{"formula": "Cu1 F9 Mn1 Sr1 Zn1", "sg": "Pn-3, #201", "xc": "ML-r²SCAN+U", "μ0M [T]": 0.23}
{"formula": "Al1 C2 Fe2 V1", "sg": "P63/mmc, #194", "xc": "ML-r2SCAN", "μ0M [T]": 0.00}
{"formula": "B2 Mn3 Rh1", "sg": "Pnma, #62", "xc": "ML-r2SCAN", "μ0M [T]": 0.50}
{"formula": "Re2IrAl", "sg": "Pmn21", "xc": "ML-r2SCAN", "μ0M [T]": 0.01}
{"formula": "ZnReS3", "sg": "Pca21", "xc": "ML-r2SCAN", "μ0M [T]": 0.00}
{"formula": "Co1 S5 Th2", "sg": "P6322, #182", "xc": "ML-r2SCAN", "μ0M [T]": 0.01}
{"formula": "Ag1 Cl6 Rb2 V1", "sg": "C2/m, #12", "xc": "ML-r²SCAN+U", "μ0M [T]": 0.04}
{"formula": "Ca2CoZr2N5", "sg": "P-1", "xc": "ML-r2SCAN", "μ0M [T]": 0.00}